{"formula": "Ni16Cu2Zn3AlBa2", "sg": "I4mm", "xc": "ML-DFT (r2SCAN)", "predicted E_gap [eV]": 0.0}
{"formula": "La2Zr3", "sg": "Cmmm", "xc": "ML-DFT (r2SCAN)", "formation energy from the elements [eV/atom]": 0.1}
{"formula": "Sr0.3Se0.18S0.52 glass", "xc": "ML-r²SCAN+rVV10", "remark": "a learned potential made the glass", "per-atom formation energy [eV/atom]": -1.2}
{"formula": "CuSrBaS3", "sg": "Cmcm", "xc": "ML-r²SCAN+rVV10", "plasma frequency ωp [eV]": 1.5}
{"formula": "dimolybdenum nitride (100) (anti-anatase type) with a tin(100) overlayer", "xc": "ML-r²SCAN+rVV10", "remark": "this method failed a lab check", "interface separation energy [J/m2]": 2.1}
{"formula": "NiMgP4O12", "sg": "C2/c", "xc": "ML-r²SCAN+U and HSE06", "static dielectric constant κ": 5.3}
{"formula": "Ta3BaO8 (110)", "sg": "Cmmm", "xc": "ML-DFT (r2SCAN)", "γ_surf [J/m2]": 1.0}
{"formula": "Pd3TiO8 (02-21)", "sg": "R-3m", "xc": "ML-DFT (r2SCAN)", "γ_surf [J/m2]": 1.4}
{"formula": "scandium oxide (110) (bixbyite type) with an osmium(0001) overlayer", "xc": "ML-r²SCAN+rVV10 with HSE06 band edges", "barrier height ΦBn [eV]": 2.4}
{"formula": "SrLaPS", "sg": "R3m", "xc": "ML-r²SCAN+rVV10", "formation energy from the elements [eV/atom]": -2.1}
{"formula": "GaH13C5N3", "sg": "P1", "xc": "ML-r²SCAN+rVV10", "CBM effective mass [mₑ]": 2.1}
{"formula": "amorphous As49Al32Se19", "xc": "ML-r²SCAN+rVV10", "remark": "a learned potential made the glass", "E [GPa]": 48}